{"formula": "trigonal SrSnP₂Se₈", "sg": "P3̄, trigonal", "xc": "ML-r²SCAN+rVV10", "hole mass [m_e]": 0.96}
{"formula": "monoclinic Cs₃GeSe₃", "sg": "C2/c, monoclinic", "case": "(100) facet, from the bulk band edges", "xc": "ML-DFT-HSE06", "ionization potential [eV]": 3.59}
{"formula": "tetragonal LiS₂", "sg": "I4̄2d, tetragonal", "xc": "ML-DFT-HSE06", "predicted band gap [eV]": 2.94}
{"formula": "amorphous W68Al19Ti13 oxynitride with 62% N", "xc": "ML-r²SCAN+rVV10", "remark": "a learned potential made the glass", "Young's modulus [GPa]": 136}
{"formula": "monoclinic Hf₂Nb₄C₃S₃", "sg": "C2/c, monoclinic", "case": "(201̄) facet", "xc": "ML-DFT-r2SCAN", "work function [eV]": 3.75}
{"formula": "tetragonal W₃₀CrVO₃₂", "sg": "P4/mmm, tetragonal", "xc": "ML-DFT-HSE06", "predicted band gap [eV]": 0.15}
{"formula": "amorphous Ge60Zn21Al19 oxide", "xc": "ML-DFT-r2SCAN", "remark": "a learned potential made the glass", "static dielectric constant": 8.6}
{"formula": "rhombohedral FeWC₂", "sg": "R3̄m, rhombohedral", "case": "(101̄4) facet", "xc": "ML-DFT-r2SCAN", "work function [eV]": 4.46}